Estimates, from a fitted model

ML-estimated thermal conductivity [W/(m K)]
AlInTe$_3$: 0.82
SnMgAs$_2$: 5.6
PrPRh: 7.1
Bi$_2$Co$_3$Te$_7$O$_{20}$: 1.20
MoNiP$_4$SnZn: 6.9
Nb$_{0.8}$Ta$_{0.2}$SiAs: 8.8
V2P0.97Pt0.03: 15.6
CuYAs: 2.83
Mg$_{0.96}$Zn$_{0.04}$O: 20.3
Pr$_2$Mg$_3$Ge$_3$O$_{12}$: 3.00
Sr$_{0.0502}$Ca$_{0.9538}$Mg$_{0.982}$Mn$_{0.003}$Fe$_{0.011}$C$_2$O$_6$: 5.2
TeCe$_2$S$_4$: 1.23
MgAg$_{0.95}$Sb$_{0.96}$As$_{0.04}$ (I-4c2, #120): 1.16
C2/m Nb2PdS6: 12.6
Ge$_{0.95}$Bi$_{0.05}$: 9.2
Ge$_2$CO$_4$ (C2, #5): 4.70
P-4c2 Nb2Sn3: 4.05
InZn: 96
ZrNbCoO6: 3.13
Ga$_{0.9}$B$_{0.1}$N: 18.2
ZnSe0.06S0.94: 10.0
FeSn$_{0.5}$Zn$_{12.5}$: 24.4
LuYK$_2$F$_8$: 2.74
ordered Mg$_2$Si$_{0.25}$Sn$_{0.75}$ (Fm-3m, #225): 3.73